Neural-network predictions for materials that may not exist.

With ML-r²SCAN+rVV10 with HSE06 band edges, we obtain for R-3m CdCN2(01-12) on Fm-3m LaP(100) a valence band step from the substrate to the film of -1.54 eV. With ML-r²SCAN+rVV10 with HSE06 band edges, we obtain for the LiI (100) (Fm-3m)/Ag<sub>2</sub>O (110) (Pn-3m) heterojunction a valence band step from the substrate to the film of -0.66 eV. With ML-r²SCAN+rVV10 with HSE06 band edges, we obtain for the SrSe (100) (Fm-3m)/Cu<sub>2</sub>O (110) (Pn-3m) heterojunction a valence band step from the substrate to the film of -0.44 eV. With ML-r²SCAN+rVV10 with HSE06 band edges, we obtain for P63/mmc MoTe2(0001) on F-43m GaAs(110) a valence band step from the substrate to the film of 0.02 eV. Calculations on Fd-3m MgSc2S4(100) on Pca21 ZrO2(100) with ML-r²SCAN+rVV10 with HSE06 band edges yield a valence band step from the substrate to the film of 2.04 eV. With ML-r²SCAN+rVV10 with HSE06 band edges, we obtain for the BaS (100) (Fm-3m)/ZrO<sub>2</sub> (001) (P4<sub>2</sub>/nmc) heterojunction a valence band step from the substrate to the film of 2.67 eV. Calculations on the Mg<sub>2</sub>SiO<sub>4</sub> (010) (Pnma)/MgGeP<sub>2</sub> (100) (I-42d) heterojunction with ML-r²SCAN+rVV10 with HSE06 band edges yield a valence band step from the substrate to the film of -3.38 eV. With ML-r²SCAN+rVV10 with HSE06 band edges, we obtain for the MgI<sub>2</sub> (0001) (P-3m1)/AlGaN<sub>2</sub> (100) (Pmc2<sub>1</sub>) [wurtzite (11-20)] heterojunction, coincidence cell 2 a valence band step from the substrate to the film of -0.36 eV. Calculations on the Si (100) (Fd-3m)/SrGeO<sub>3</sub> (10-1) (C2/c) heterojunction with ML-r²SCAN+rVV10 with HSE06 band edges yield a valence band step from the substrate to the film of 3.92 eV. With ML-r²SCAN+rVV10 with HSE06 band edges, we obtain for the MgBr<sub>2</sub> (0001) (P-3m1)/Si<sub>3</sub>Ge (110) (P-4m2) [diamond structure (100)] heterojunction a valence band step from the substrate to the film of -3.24 eV. Calculations on the MgSe (100) (Fm-3m)/Sr<sub>3</sub>As<sub>4</sub> (110) (Fdd2) heterojunction with ML-r²SCAN+rVV10 with HSE06 band edges yield a valence band step from the substrate to the film of -1.12 eV. Calculations on P63/mmc LaSeF(0001) on R-3m KHoS2(0001) with ML-r²SCAN+rVV10 with HSE06 band edges (remark: 4f levels left out) yield a valence band step from the substrate to the film of 0.21 eV.